Neural-network predictions for real and hypothetical materials.

[ML-r²SCAN+rVV10] Y10Sc5As9S9 [C2/c]: estimated band gap = 0.05 eV
[ML-r²SCAN+rVV10] CsZr2Cl9 [P2/c]: estimated band gap = 3.80 eV
[ML-r²SCAN+rVV10] Ce12Si3GeSb2P6 [Pm]: estimated band gap = 0.00 eV
[ML-r2SCAN] Zr3TiZn2 [Cmmm]: estimated band gap = 0.00 eV
[ML-r²SCAN+rVV10] Bi2P [P-3m1]: estimated band gap = 0.00 eV
[ML-r2SCAN] LiLaHf2N4 [Cmcm]: estimated band gap = 0.50 eV
[ML-r²SCAN+rVV10] Dy4SiSbSe2 [P2/m] (remark: 4f levels left out): estimated band gap = 0.00 eV
[ML-r²SCAN+U+rVV10] Mg4(SO6)(SO3) [P-3]: estimated band gap = 5.46 eV
[ML-r²SCAN+rVV10] CaAg6Sn2Pd3 [P-3m1]: estimated band gap = 0.00 eV
[ML-r2SCAN] ThMgRh2 [Fm-3m]: estimated band gap = 0.00 eV
[ML-r2SCAN] PaCoRe3BC2 [R3m]: estimated band gap = 0.00 eV
[ML-r²SCAN+rVV10] TiSn27Ge9Te5Se32 [Cm]: estimated band gap = 0.21 eV